Estimates for ideal, clean interfaces

We ran ML-r2SCAN+rVV10 on Pm-3m CuAu3(111) on top of Fd-3m Ge(100) (remark: this method failed a lab check: work of separation) and found that its work of separation is 1.83 J/m². When P42/mnm MgF2(100) on I4/mmm Ba2SnO4(001) is calculated with ML-r2SCAN+rVV10, the work of separation is 0.27 J/m². We ran ML-r2SCAN+rVV10 on 4H SiC(0001)A on top of P6_3mc GaN(10-10) and found that its work of separation is 3.77 J/m². When P2_1/c Ba3P14(010) on top of F-43m InSb(100) is calculated with ML-r2SCAN+rVV10, the work of separation is 0.73 J/m².